Estimated by a model fitted to DFT

Within ML-HSE06, La on the Hf site paired with a missing Hf atom in monoclinic HfO2 is found to have a binding energy of the neutral pair of 1.35 eV. Within ML-estimated HSE06, a vacancy on the O sublattice and C occupying one La site on neighbouring sites in hexagonal La2O3 in P-3m1 (remark: shallow levels aren't counted) is found to have a +4/+3 level, VBM-referenced of 0.44 eV. Within estimated HSE06, an extra O atom between lattice sites next to an interstitial N atom in α-quartz SiO2 in P3221 is found to have a reaction energy gain for N_i(-1) + O_i(0) → N_i–O_i(-1) of 2.59 eV. Within estimated HSE06, Sc on Si's site next to interstitial N in 4H-SiC in P63mc (remark: shallow levels aren't counted) is found to have a (+1/0) level measured from the valence band maximum of 0.62 eV. Within ML-predicted HSE06, the 1NN complex of Si at a site normally held by B with a single Mn atom replacing B in bulk hexagonal BN is found to have a fixed-charge binding energy (q = -1) of 0.9 eV. W on Ga's site next to interstitial Be in wurtzite GaN in P63mc was studied in estimated HSE06, where its stabilization energy of the pair in W_Ga(0) + Be_i(+2) + e⁻ → W_Ga–Be_i(+1) equals 1.13 eV. Within ML-HSE06, zinc substituting for oxygen beside a phosphorus atom occupying a zinc site in crystalline InGaZnO4, with Ga and Zn ordered in rows is found to have a binding energy (positive if they attract) (between neutral defects) of 3.28 eV. Within ML-predicted HSE06, F substituting for S paired with Ga on the S site in zinc-blende ZnS in F-43m (remark: shallow levels aren't counted) is found to have a location of ε(+2/+1) above the valence band edge of 0.57 eV.